Estimates, from a fitted model

# ML-estimated Debye temperature [K]; ML-estimated ΔH_f [eV/atom]
cubic Ni3CdO (Pm-3m) | 300 -0.48
AuSrP | 260 -0.93
Na0.2125Pd0.6375Ir4As12 | 315 -0.45
YCl2 | 239 -2.30
Ba0.89Ir3.97Rh0.03Ge12 | 254 -0.34
In2CrSb2 | 182 -0.11
P0.96Cl0.04 | 306 -0.06
AlCd2CuS4 | 273 -0.88